Predictions of a model fitted to DFT for possibly hypothetical materials (not calculations)

LuAl3S6 (R3), (2-1-13) surface, from the bulk band edges by ML-HSE06 => ionization energy 7.16 eV